Surrogate-model predictions for possibly hypothetical materials.

Ge3C3Sb2 (space group P-3m1) by ML-r2SCAN → transverse sound velocity 2.72 km/s
Mg2Mn9PdF38 (space group C2/m) by ML-r2SCAN+U → transverse sound velocity 2.91 km/s
Ba2Zn16Al (space group R3m) by ML-r2SCAN → transverse sound velocity 2.53 km/s
AlRhCu4 (space group P4/mmm) by ML-r2SCAN → transverse sound velocity 2.63 km/s
BaBiScO4 (space group P-1) by ML-r2SCAN+U → transverse sound velocity 2.04 km/s
Cu2Ni5Mg (space group I4/mmm) by ML-r2SCAN → transverse sound velocity 3.02 km/s
CsAl7 (space group R-3m) by ML-r2SCAN → transverse sound velocity 2.97 km/s
BaInBi (space group P4/nmm) by ML-r2SCAN+rVV10 → transverse sound velocity 1.175 km/s
C3H9ClAs2O2 (space group P21) by ML-r2SCAN+rVV10 → transverse sound velocity 1.59 km/s
TbPtCa (space group P63mc) by ML-r2SCAN → transverse sound velocity 1.45 km/s
ZrMg5Ni2 (space group Immm) by ML-r2SCAN → transverse sound velocity 2.83 km/s
Mg3Mo2O9 (space group R-3m) by ML-r2SCAN → transverse sound velocity 3.21 km/s
C12H18N4O6Os (space group P-1) by ML-r2SCAN+rVV10 → transverse sound velocity 1.62 km/s
La6Mg2TeS3 (space group Cm) by ML-r2SCAN+rVV10 → transverse sound velocity 2.26 km/s
CrMn2Pd (space group Fm-3m) by ML-r2SCAN → transverse sound velocity 2.69 km/s
La3Al3InCu6Ag2 (space group P-3m1) by ML-r2SCAN → transverse sound velocity 1.82 km/s
CoPt2Ir2 (space group Immm) by ML-r2SCAN → transverse sound velocity 2.64 km/s
YGe2 (space group Pmna) by ML-r2SCAN → transverse sound velocity 2.68 km/s
SiMn(SO4)2 (space group P-1) by ML-r2SCAN+U → transverse sound velocity 3.46 km/s
Y2AlGa2As (space group Amm2) by ML-r2SCAN → transverse sound velocity 3.06 km/s
Y2NbIr4Ge3 (space group P-4m2) by ML-r2SCAN → transverse sound velocity 2.09 km/s
Ba3Al (space group Pnma) by ML-r2SCAN → transverse sound velocity 1.38 km/s
YCuLiZn2 (space group P4/nmm) by ML-r2SCAN → transverse sound velocity 2.01 km/s
Lu3Si6N11 (space group P4bm) by ML-r2SCAN → transverse sound velocity 4.18 km/s